Neural-network predictions for possibly hypothetical materials:

[ML-DFT-r2SCAN] Au3Cu on Ge(110): interface energy = 0.6 J m⁻²
[ML-r2SCAN+rVV10] cubic Laves phase ZrW2 (110)/stannite-type silver zinc tin sulfide (103) (remark: this method failed a lab check): work of separation W_sep = 3.7 J m⁻²
[ML-r2SCAN+rVV10] bismuth (Bi) (R-3m), dilute Rh dopant: impurity solution energy relative to its pure element = 1.2 eV
[ML-DFT-PBEsol] Ca3Sc14CuN13 (Pnma), (100) facet: workfunction = 2.8 eV
[ML-HSE06 + spin-orbit coupling] Ge0.0625Si0.9375/Ga0.0625In0.9375P interface on GaAs(110) (remark: this method failed a lab check): CBO (In0.9375Ga0.0625P − Si0.9375Ge0.0625) = 0.3 eV
[ML-r2SCAN+rVV10] body-centered cubic vanadium (100)/ReO3-type uranium trioxide (100) (remark: this method failed a lab check): work of separation W_sep = 3.5 J m⁻²
[ML-r2SCAN+rVV10 with HSE06 band edges] TcMoS4 (P-3m1), Va_Tc center (remark: further charges may be stable): ε(-/0) − Ev = 0.4 eV
[ML-DFT-r2SCAN] PaHf2N3 (P-3m1), (0001) facet: workfunction = 3.6 eV